hexagonal NbPt3 (P63/mmc, hexagonal), Pt–Nb antisite pair, charge: 0
functional: ML-DFT-r2SCAN
site-exchange energy for two neighboring atoms: 2.22 eV

monoclinic Sb2AsSe2 (C2/m, monoclinic), As–Sb antisite pair, charge: 0
functional: ML-r2SCAN+rVV10
site-exchange energy for two neighboring atoms: 0.23 eV

NbMoInB2 (Immm), Mo and B on each other's sites, charge: 0
functional: ML-DFT-r2SCAN
site-exchange energy for two neighboring atoms: 4.16 eV

cubic FeCr (Fd-3m, cubic), Fe–Cr antisite pair, charge: 0
functional: ML-DFT-r2SCAN
site-exchange energy for two neighboring atoms: -0.12 eV

BNH2 (Pmma), H and N on each other's sites, charge: 0
functional: ML-r2SCAN+rVV10
site-exchange energy for two neighboring atoms: 1.85 eV

orthorhombic Tm2ReB6 (Pbam, orthorhombic), B–Re antisite pair, charge: 0
functional: ML-DFT-r2SCAN
site-exchange energy for two neighboring atoms: 4.60 eV

triclinic HfTeO5 (P-1, triclinic), Hf–Te antisite pair, charge: 0
functional: ML-DFT-r2SCAN
site-exchange energy for two neighboring atoms: 1.63 eV

tetragonal Mn3S (P42/nbc, tetragonal), S–Mn antisite pair, charge: 0
functional: ML-DFT-r2SCAN
site-exchange energy for two neighboring atoms: 2.52 eV

tetragonal Li31GdPO8Cl15 (P4mm, tetragonal), P–Gd antisite pair, charge: 0
functional: ML-DFT-r2SCAN
site-exchange energy for two neighboring atoms: 5.61 eV

orthorhombic RaTe13Mo9 (Pma2, orthorhombic), Mo–Ra antisite pair, charge: 0
functional: ML-DFT-r2SCAN
site-exchange energy for two neighboring atoms: 4.85 eV

trigonal CdSb4S4 (P-3m1, trigonal), Cd–Sb antisite pair, charge: 0
functional: ML-DFT-r2SCAN
site-exchange energy for two neighboring atoms: 0.79 eV

monoclinic Th(AsO4)Cl (C2/m, monoclinic), O–As antisite pair, charge: 0
functional: ML-DFT-r2SCAN
site-exchange energy for two neighboring atoms: 9.86 eV